Estimates, from a fitted model

# ML-estimated Debye temperature [K]; ML-estimated polycrystalline bulk modulus [gigapascals]; ML-estimated volume per atom [Å³]
CaCu2SiO4 is 402, 103, 11.77
HoRu2Sn2 is 250, 120, 20.0
CuF3RbZr (#62) is 291, 54, 16.66
N0.5P0.5 is 528, 59, 13.00
Nb3Ir2Rh12S15 is 307, 144, 16.18
Pr0.9Gd0.1 is 148, 30.4, 34.3
Sr8Ga27.1Si18.9 is 324, 65, 20.7
TmIn7Pt2 (#139) is 197, 82, 22.2
Er0.165Co3.135B is 453, 222, 10.17
Ca5In4Bi5 is 160, 36.7, 30.0
Ba0.255Eu0.595Ir4P12 is 390, 161, 16.27
Sr2TeO is 210, 51, 26.7
SrHoNiO4 is 398, 143, 12.41
Fe3GeN is 438, 193, 10.81
CeAlRu2B is 316, 144, 15.87
YGaGe is 325, 78, 20.4
ScInNi2 (Fm-3m) is 347, 122, 15.14
Ca(BiSe2)2 is 190, 43.5, 28.1
TaGeS2 is 274, 85, 18.74
LuO2 is 401, 185, 12.09
TiInLi2 is 344, 54, 17.34
Mn2Sb0.85Ge0.15 is 260, 64, 17.07
NiV4S8 is 373, 79, 16.18
Sm2EuMgCo2Ge4 is 283, 77, 19.68